Machine-learning estimates, not calculations

crystal; space group; case; functional; migration barrier [eV]
θ-alumina; No. 12; vacancy-mediated sulfur diffusion on the oxygen sublattice, 2- charge state; ML-predicted DFT (r2SCAN); 4.56
MoS2; P63/mmc; Sb migration by the interstitial mechanism, bulk 2H, charge -1; ML-predicted hybrid DFT (HSE06); 0.96
gallium phosphide; -; vacancy-mediated silicon diffusion on the gallium sublattice, 2- charge state; ML-DFT (r2SCAN); 2.5
bulk 2H-tungsten diselenide; No. 194; interstitial tantalum diffusion, 2+ charge state; estimated DFT (r2SCAN); 1.82
4H-silicon carbide; No. 186; vacancy-mediated nickel diffusion on the silicon sublattice, 1- charge state; ML-predicted hybrid DFT (HSE06); 3.67
monoclinic zirconia; No. 14; interstitial cobalt diffusion, 1+ charge state; surrogate DFT (r2SCAN); 2.93
gallium nitride; -; vacancy-mediated manganese diffusion on the gallium sublattice, 3- charge state; surrogate DFT (r2SCAN); 2.1
orthorhombic disilicon dinitride oxide; No. 36; interstitial manganese diffusion, 1+ charge state; ML-estimated DFT (r2SCAN); 0.33
Si3N4; P63/m; Hf migration by the interstitial mechanism, β-phase, charge 0; estimated DFT (r2SCAN); 0.63
α-quartz germanium dioxide; No. 152; interstitial chromium diffusion, 1+ charge state; estimated DFT (r2SCAN); 0.29
AlN; P63mc; P migration by the vacancy mechanism, wurtzite, on Al's site, paired with a vacancy of Al, charge -1; surrogate DFT (r2SCAN); 3.46
zinc oxide; -; interstitial nitrogen diffusion, neutral charge state; estimated DFT (r2SCAN); 1.78
anatase titanium dioxide; No. 141; interstitial tungsten diffusion, 2+ charge state; ML-estimated hybrid DFT (HSE06); 1.95
aluminum arsenide; -; interstitial rhenium diffusion, 1- charge state; estimated hybrid DFT (HSE06); 1.42
gallium antimonide; -; vacancy-mediated zirconium diffusion on the gallium sublattice, 1- charge state; ML-DFT (r2SCAN); 1.78
GaAs; F-43m; P migration by the interstitial mechanism, zinc-blende, charge +3; ML-DFT (r2SCAN); 1.26
magnesium oxide; -; interstitial nitrogen diffusion, 3+ charge state; ML-estimated DFT (r2SCAN); 1.36
tungsten; -; vacancy-mediated arsenic diffusion on the tungsten sublattice; estimated DFT (r2SCAN); 2.11
Ge; Fd-3m; Fe migration by the interstitial mechanism, diamond-cubic, charge +3; estimated DFT (r2SCAN); 0.62
hexagonal boron nitride; No. 194; interstitial barium diffusion, 2+ charge state; ML-DFT (r2SCAN); 0.55
silicon; -; interstitial cadmium diffusion, 2+ charge state; ML-predicted hybrid DFT (HSE06); 0.62
C; Fd-3m; Lu migration by the interstitial mechanism, diamond-cubic, charge +1; ML-estimated DFT (r2SCAN); 2.94
β-gallium oxide; No. 12; vacancy-mediated arsenic diffusion on the gallium sublattice, 3- charge state; ML-DFT (r2SCAN); 2.67
ZnS; F-43m; Li migration by the interstitial mechanism, zinc-blende, charge +1; estimated DFT (r2SCAN); 0.58
bixbyite scandium oxide; No. 206; vacancy-mediated lutetium diffusion on the scandium sublattice, 3- charge state; surrogate DFT (r2SCAN); 2.81
SiGe; F-43m; Ni migration by the interstitial mechanism, ordered zinc-blende, charge +1; ML-DFT (r2SCAN); 0.31
HfO2; Pca21; Ti migration by the interstitial mechanism, polar orthorhombic, charge +3; ML-predicted DFT (r2SCAN); 2.84
fluorite-type calcium fluoride; No. 225; interstitial zirconium diffusion, 2+ charge state; estimated DFT (r2SCAN); 2.03
rhombohedral yttrium oxyfluoride; No. 166; interstitial silicon diffusion, 4+ charge state; estimated DFT (r2SCAN); 2.18
zircon-type ZrSiO4; No. 141; vacancy-mediated selenium diffusion on the oxygen sublattice, neutral charge state; ML-predicted hybrid DFT (HSE06); 4.28
InP; F-43m; Mo migration by the interstitial mechanism, zinc-blende, charge +2; estimated hybrid DFT (HSE06); 1.21
SnO; P4/nmm; W migration by the interstitial mechanism, tetragonal, charge 0; ML-estimated DFT (r2SCAN); 1.44